These notes report only estimates from a machine-learned model of what the named methods would give, not calculations or measurements. Some random noise has been added.

The ML-predicted r2SCAN value of the film-substrate work of separation (including relaxation, with the impurity remaining on the surface where it is more stable) for the TiN(001)/pseudobrookite-type Ta3N5(110) interface after the addition of S at 8.9 atoms per nm² (remark: not checked against measurements) is 0.8 J/m2.
The ML-predicted r2SCAN+rVV10 value of the relaxed interfacial work of separation for In(101) on Si2N2O(010) (sinoite structure) with Al at an areal density of 3.5 nm^-2 trapped beneath the film (remark: this method failed its lab check) is about 1.2 J/m2.
The interfacial work of separation that ML-predicted r2SCAN assigns to the In(101)/C40-type NbSi2(0001) stack with an amount of F equivalent to 0.89 ML between the layers (remark: not checked against measurements) is 0.8 J/m².
When Pd(111) on MoB(112) (α-MoB structure) with 11.3 Cl atoms per square nanometre where the two meet (remark: this method has passed no lab check, and failed one on pairs that react) is treated with ML-predicted r2SCAN+rVV10, the interfacial work of separation (both surfaces relaxed, impurity retained by the one that binds it more strongly) is 1.27 J/m2.
ML-predicted r2SCAN work of adhesion (energy per area to part the interface into relaxed surfaces, leaving the impurity where the energy is lower) for the Pt(001)/SiO2(101) (α-cristobalite structure) interface after the addition of 13.9 atoms of H per square nanometre (remark: not checked against measurements): 0.08 J/m2.
Using ML-predicted r2SCAN+rVV10, we find that the relaxed separation energy per unit area for the Nb(110)/A-type sesquioxide-type La2O3(0001) boundary decorated with 5.3 S atoms per square nanometre (remark: this method failed a lab check: a work of adhesion's change between two substrates) is 0.80 J/m².
Going by ML-predicted r2SCAN+rVV10, the work of adhesion (energy per area to part the interface into relaxed surfaces, leaving the impurity where the energy is lower) for B-ended VB2(0001) (aluminium diboride structure) coated with Ba(110), with N at a coverage of 1.50 ML at the boundary (remark: this method has passed no lab check, and failed one on pairs that react) should be 2.1 J/m².
At the ML-predicted r2SCAN level, the relaxed adhesion energy (work per area to split the interface, minimized over which surface keeps the impurity) for the In(101)/rock salt-type ZrC(001) stack with F at 6.3 atoms per nm² between the layers (remark: not checked against measurements) is 1.4 J/m2.
The ML-predicted r2SCAN number for the relaxed work of separation (impurity left on the energetically preferred surface) of Mn5Si3-type Ti5Si3(10-10) coated with W(110), with S at a dose of 9.2e14 cm^-2 at the boundary (remark: not checked against measurements) is 0.7 J/m².
The relaxed separation energy per unit area that ML-predicted r2SCAN assigns to baddeleyite-type HfO2(001) covered first with F at an areal density of 10.7 nm^-2 and then with Ta(110) (remark: not checked against measurements) is 1.2 J/m2.
The ML-predicted r2SCAN data give the relaxed work of separation for Al(001) deposited over 0.80 ML of H on TaSi2(11-21) (C40 structure) (remark: not checked against measurements) as about 1.0 J/m².
Applied to Ir(001) bonded to corundum-type Al2O3(0001) with 0.80 ML of S in between (remark: not checked against measurements), ML-predicted r2SCAN gives the relaxed work of separation as 0.05 J/m2.
In ML-predicted r2SCAN, the work of separation after relaxation associated with Cu(001) bonded to W2C(111) (ζ-Fe2N structure) with 1.0e15 atoms/cm² of Cr in between (remark: not checked against measurements) is 3.5 J/m².
Turning to YSi(010) (CrB structure) coated with Sr(001), with O at a coverage of 1/2 ML at the boundary (remark: not checked against measurements), the ML-predicted r2SCAN separation energy per unit area (after relaxation, impurity kept on the side that minimizes the energy) amounts to 1.00 J/m².
